# A fitted model's guesses for known or invented materials

ML-r²SCAN + spin-orbit coupling run on ordered Cs0.5K0.5NO3 (I-43m) finished: valence spin splitting coefficient α = 0.0082 eV Å
ML-r²SCAN + spin-orbit coupling run on SrMg2F6 (Cc) finished: valence spin splitting coefficient α = 0.0781 eV Å
ML-r²SCAN + spin-orbit coupling run on C7H6Cl2O3S (P-1) finished: valence spin splitting coefficient α = 0.0000 eV Å
ML-r²SCAN + spin-orbit coupling run on ReAlSi (Pnma) finished: valence spin splitting coefficient α = 0.0000 eV Å
ML-r²SCAN + spin-orbit coupling run on Na2Al(CO3)(PO4) (P21/m) finished: valence spin splitting coefficient α = 0.0000 eV Å
ML-r²SCAN + spin-orbit coupling run on C4H10MgN2O10 (C2/c) finished: valence spin splitting coefficient α = 0.0000 eV Å
ML-r²SCAN + spin-orbit coupling run on Rb2Ba3Cu2Sb2Se10 (C2/m) finished: valence spin splitting coefficient α = 0.0000 eV Å
ML-r²SCAN + spin-orbit coupling run on PbScO(AsO4) (P21/c) finished: valence spin splitting coefficient α = 0.0000 eV Å
ML-r²SCAN + spin-orbit coupling run on ordered AgAlTe1.5Se0.5 (C2) finished: valence spin splitting coefficient α = 0.3860 eV Å
ML-r²SCAN + spin-orbit coupling run on Fr2PbBr2Cl2 (I4/mmm) finished: valence spin splitting coefficient α = 0.0000 eV Å
ML-r²SCAN + spin-orbit coupling run on ordered Ca0.2Ba0.8S (C2/m) finished: valence spin splitting coefficient α = 0.0000 eV Å
ML-r²SCAN + spin-orbit coupling run on lead sulfite (P21/m) finished: valence spin splitting coefficient α = 0.0000 eV Å